At the ML-DFT-r2SCAN level, Gd₂Mo₄O₁₅ in P2₁/c shows a phonon free energy at 50 K of 69.4 meV/atom.
At the ML-DFT-r2SCAN level, CeIn₂O₂Sc₃ in Cmcm shows a phonon free energy at 50 K of 38.3 meV/atom.
According to ML-r2SCAN+U, MoO₅Y₂ in Pnma has a phonon free energy at 50 K of 65.3 meV/atom.
According to ML-DFT-r2SCAN, S₈SnV₄ in F4̄3m has a phonon free energy at 50 K of 44.7 meV/atom.
At the ML-DFT-r2SCAN level, Ge₄MgOsSi₄ in P1̄ shows a phonon free energy at 50 K of 44.3 meV/atom.
At the ML-DFT-r2SCAN level, CdIrAsO6 in P-31c shows a phonon free energy at 50 K of 71.0 meV/atom.
At the ML-DFT-r2SCAN level, GeO₉Si₃Sr in P6̄c2 shows a phonon free energy at 50 K of 92.4 meV/atom.
According to ML-r2SCAN+rVV10, AgNdSSe in I2₁2₁2₁ has a phonon free energy at 50 K of 23.3 meV/atom.
According to ML-DFT-r2SCAN, MnP-type CoP has a phonon free energy at 50 K of 51.2 meV/atom.
At the ML-DFT-r2SCAN level, Ba₆O₁₈Te₃Y₂ in R3̄m shows a phonon free energy at 50 K of 56.8 meV/atom.
At the ML-DFT-r2SCAN level, AlInO₅Sr₂ in P1̄ shows a phonon free energy at 50 K of 60.5 meV/atom.
At the ML-DFT-r2SCAN level, Y3BeCrS7 in P63 shows a phonon free energy at 50 K of 43.7 meV/atom.